Calculated results with some random noise added

We ran approximate r2SCAN on Mn_i migration in LAO (R-3c, No. 167) (rhombohedral, q=0, unpaired electrons: 1) and found that its E_m along [1 2 -1] is 1.52 eV. When Zr_i migration in gallium antimonide (F-43m, No. 216) (zinc-blende, q=+1, unpaired electrons: 3) is calculated with approximate HSE06 (remark: If the spin changes on the way, to 1 unpaired electrons, the barrier in r2SCAN could be as low as 1.47 eV), the 3D migration energy barrier E_m is 2.28 eV. We ran approximate r2SCAN on Hf_i migration in germania (P3121, No. 152) (α-quartz, q=+4) and found that its E_m along [0 0 1] is 0.87 eV. We ran approximate HSE06 on vacancy-mediated S diffusion on the As sublattice in aluminum arsenide (F-43m, No. 216) (zinc-blende, q=-2) and found that its 3D migration energy barrier E_m is 2.96 eV. When Ca_i migration in silicon carbide (F-43m, No. 216) (3C, q=+2) is calculated with approximate HSE06, the 3D migration energy barrier E_m is 0.94 eV. When Sb migration by the interstitial mechanism in SnO (P4/nmm) (tetragonal, charge +1) is calculated with approximate r2SCAN, the E_m in the (0 0 1) plane is 0.65 eV. When Ti_i migration in zinc telluride (F-43m, No. 216) (zinc-blende, q=+1, unpaired electrons: 3) is calculated with approximate r2SCAN, the 3D migration energy barrier E_m is 1.63 eV. We ran approximate r2SCAN on interstitial vanadium diffusion in aluminum oxide (R-3c, No. 167) (corundum, q=+2, unpaired electrons: 3) and found that its E_m along [0 0 1] is 3.54 eV.